Learned estimates of DFT results for possibly hypothetical materials (not simulated directly):

tetragonal Pb3O4 in #135, Tl interstitial; an ML model of the study of a defect (r2SCAN, against HSE06's band edges, with one trapped carrier's self-interaction removed) (remark: further charges may be stable); defect formation energy E_f (EF at midgap, most favorable chemical potentials) 1.56 eV
triclinic C8H19ClGaN in #2; ML-r2SCAN+rVV10; predicted electronic band gap 5.15 eV
hexagonal BeGa2O4 in #173; ML-HSE06 (remark: without LO-TO splitting); highest Γ-point phonon frequency 914 cm⁻¹
amorphous SiO2/HfO2 with a mixed-oxide dipole layer (75% Mg, 25% V); ML-r2SCAN (remark: a learned potential made the glass; this method failed a lab check; the HfO2 is largely crystalline); ΔVth -0.272 V